Machine-learning estimates for real and hypothetical materials (not first-principles results):

compound & space group & case & theory & remark & result \\
\hline
Sc11Sn4O26 & P-1 & - & ML-r²SCAN & - & K0 176 GPa \\
rubidium hexachloroplatinate & Fm-3m & Mn(Pt) & ML-r²SCAN+rVV10 with HSE06 band edges & further charges may be stable & (-1/0) acceptor level above the valence band 2.41 eV \\
Cd2SrB2Br12 & P1 & - & ML-HSE & - & predicted energy gap 4.45 eV \\
half-Heusler LiAlSi(110) on top of cubic GaP(110) & - & - & ML-r²SCAN+rVV10 & this method failed a lab check & interfacial work of separation 1.63 J/m2 \\
ordered Ga1.75Al0.25O3 & P-1 & N(O) & ML-r²SCAN with HSE06 band edges & further charges may be stable & (-1/0) acceptor level above the valence band 1.89 eV \\
CaNiIrB2 (calcium nickel iridium boride) & I-4m2 & (0 0 1) face & ML-r²SCAN & - & *CH3 adsorption energy ΔE from r2SCAN 0.14 eV \\
ordered ThTe1.5S1.5 & C2/m & - & ML-HSE & - & predicted energy gap 0.66 eV \\
interface of InxGa1−xAs (x = 0.5625) with AlxGa1−xAs (x = 0.6875) on a (001) GaP substrate & - & - & ML-HSE06+SOC & this method failed a lab check & ΔEc (second layer relative to the first layer) 0.32 eV \\
two-layer Pb2Bi2S5 & - & - & ML-r²SCAN+rVV10 & this method failed a lab check & work of adhesion 0.286 J/m2 \\
intermetallic Na2HgSn & Cmcm & Sn vacancy diffusion, path: the easiest & ML-r²SCAN on a learned potential's paths & - & barrier height for migration 0.94 eV \\
Y6Cd2HgO12 (yttrium cadmium mercury oxide) & C2/m & - & ML-r²SCAN & - & valence-band hole effective mass 2.58 m_e \\
Al0.9375Ga0.0625As/AlAs0.8125P0.1875 on Ge(110) & - & - & ML-HSE06+SOC & this method failed a lab check & ΔEc (second layer relative to the first layer) -0.09 eV \\
a-ZrO2/crystalline La3Hf interface, interfacial oxygen 4.5 nm⁻² & - & - & ML-r²SCAN & a learned potential made the glass & work of separation with slabs frozen at the interface geometry 4.23 J/m2 \\
RhIrSe3 (rhodium iridium selenide) & Pca2_1 & (1 0 0) face & ML-r²SCAN+rVV10 & - & valence band maximum below the vacuum level 5.14 eV \\
Sr2Si2GePd & Pmmm & - & ML-r²SCAN & - & formation energy -0.70 eV atom⁻¹ \\
Ag2CdSiSe4 & I-42m & (001) surface & an ML model of the study of adsorption in HSE06+D4 (starting from r²SCAN's structures) & - & ΔE_ads(CO) at the HSE06-D4 level -0.31 eV \\